Crystal & Space group & Functional & Remark & Result \\
\hline
hexagonal CaRh$_2$Ga$_9$ & P6/mmm & ML-r²SCAN & - & predicted band gap 0.0 eV \\
rhombohedral CsTiTe$_2$ & R$\bar{3}$m & ML-GGA-PBEsol & - & bulk modulus 35 GPa \\
Au(111) deposited on Al-ended Ta$_2$AlC(0001) & - & ML-r²SCAN+rVV10 & this method failed a lab check & work of separation 3.3 J/m² \\
trigonal SnSe$_2$(0001)/trigonal La$_2$O$_3$(0001) & - & ML-r²SCAN+rVV10 & this method failed a lab check & work of separation 0.4 J/m² \\